Predictions of a model fitted to DFT for known or invented materials (not first-principles results):

Crystal  Space group  Case  Functional  Remark  Defect formation energy E^f for a mid-gap Fermi level [eV]
ordered In$_{0.75}$Ga$_{0.25}$As  P$\bar{4}$3m, No. 215  germanium-for-arsenic substitution ($\mathrm{Ge_{As}}$), in the growth environment that most promotes this defect  ML-r²SCAN+rVV10 with HSE06 band edges  further charges may be stable  0.71